Source of all values: a machine-learned model estimating the named method's output, not calculations or measurements. Some random noise has been added.

We report the surrogate r2SCAN best-site segregation energy for an interface between HfMo2 and Si(110) containing a single C interstitial (remark: an idealized interface) as -2.64 eV.
For the Ti2Ga3 (relaxed from COD 1522704)/Si(111) heterointerface hosting the Al_Si substitutional defect (remark: an idealized interface), the segregation energy (best interface site versus semiconductor bulk, negative values favour pile-up) at the surrogate r2SCAN level of theory is about -1.2 eV.
In the case of Al substituting for Ge in the interfacial region of HfGe2/Ge(001) (remark: an idealized interface), the interface segregation energy (lowest-energy interface site minus semiconductor bulk site) from surrogate r2SCAN is -0.5 eV.
The surrogate r2SCAN data give the dopant segregation energy for Ag at an interstitial site at the amorphous Ga0.7La0.3O1.5/Si(001) interface (remark: an idealized interface; a learned potential made the glass) as -1.5 eV.
Note that the surrogate r2SCAN segregation energy (minimum dopant energy over interface sites minus its energy within the semiconductor) for an interstitial Sc atom at the junction of La and Si(001) (remark: an idealized interface) is about -1.13 eV.
The short answer is that the surrogate r2SCAN segregation energy per atom (most stable interface position minus a position inside the semiconductor) for the B-on-Si substitution at the WSi2/Si(001) interface (remark: an idealized interface) is 0.4 eV.
